{"compound": "Mg4Sc10Fe4Rh", "space_group": "Cmce", "method": "ML-r2SCAN", "room-temperature resistivity [micro-ohm cm]": 74}
{"compound": "Ir₂CuAl₁₄Sc₁₁", "space_group": "Pm, No. 6", "method": "ML-r2SCAN", "room-temperature resistivity [micro-ohm cm]": 73}
{"compound": "Ni₂CoSc₄", "space_group": "C2/m, No. 12", "method": "ML-r2SCAN", "room-temperature resistivity [micro-ohm cm]": 46}
{"compound": "SrIn7", "space_group": "Fm-3m", "method": "ML-PBEsol + SOC", "room-temperature resistivity [micro-ohm cm]": 24}